Estimated by a model fitted to DFT

According to ML-estimated r2SCAN+rVV10, a film of LaCu2(10-10) (P6/mmm) on Ag(110) (Fm-3m) has an ideal work of separation of 2.66 J/m^2. According to ML-estimated r2SCAN+rVV10, Fddd SrN6(001) on P63mc GaN(0001)B has an ideal work of separation of 0.95 J/m^2. At the ML-estimated r2SCAN+rVV10 level, a film of PdSi(101) (Pnma) on Pt2Si(101) (I4/mmm) shows an ideal work of separation of 2.5 J/m^2. At the ML-estimated r2SCAN+rVV10 level, Si-terminated W5Si3(110) covered by Au(001) (remark: this method has passed no lab check, and failed one on pairs that react) shows an ideal work of separation of 2.35 J/m^2. At the ML-estimated r2SCAN+rVV10 level, a film of Cu(111) (Fm-3m) on MgCu2(111) (Fd-3m) shows an ideal work of separation of 3.41 J/m^2. At the ML-estimated r2SCAN+rVV10 level, a film of Nb3Ge(100) (Pm-3n) on Ca4As2O(001) (I4/mmm) (remark: this method failed a lab check: work of separation) shows an ideal work of separation of 1.59 J/m^2. At the ML-estimated r2SCAN+rVV10 level, a film of Ta2Se(001) (P4/nmm) on PtAl(100) (P213) shows an ideal work of separation of 0.9 J/m^2. According to ML-estimated r2SCAN+rVV10, P4/nmm TaMoN(001) on Fm-3m HgPo(110) has an ideal work of separation of 1.35 J/m^2. At the ML-estimated r2SCAN+rVV10 level, P63/mmc Er(0001) on P63/mmc Hf2S(0001) shows an ideal work of separation of 3.42 J/m^2. According to ML-estimated r2SCAN+rVV10, a film of Ag(110) (Fm-3m) on V2B3(111) (Cmcm) has an ideal work of separation of 2.27 J/m^2. According to ML-estimated r2SCAN+rVV10, Co(0001) on Mo-ended Mo2B(001) (CuAl2 structure) (remark: this method has passed no lab check, and failed one on pairs that react) has an ideal work of separation of 4.96 J/m^2. At the ML-estimated r2SCAN+rVV10 level, a film of ZrSi2(021) (Cmcm) on LaCuO2(01-12) (R-3m) (remark: this method failed a lab check: work of separation) shows an ideal work of separation of 1.38 J/m^2. According to ML-estimated r2SCAN+rVV10, Pm-3m LaZn(110) on F-43m CdSe(110) (remark: this method failed a lab check: work of separation) has an ideal work of separation of 1.52 J/m^2. At the ML-estimated r2SCAN+rVV10 level, a film of TiSi2(001) (Cmcm) on Nd2O2S(0001) (P-3m1) (remark: this method failed a lab check: work of separation) shows an ideal work of separation of 1.2 J/m^2. At the ML-estimated r2SCAN+rVV10 level, a film of BaPd(111) (Cmcm) on WN(10-10) (P-6m2) shows an ideal work of separation of 1.57 J/m^2. At the ML-estimated r2SCAN+rVV10 level, a film of Be(0001) (P63/mmc) on MgS(100) (Fm-3m) (remark: this method failed a lab check: work of separation) shows an ideal work of separation of 0.41 J/m^2.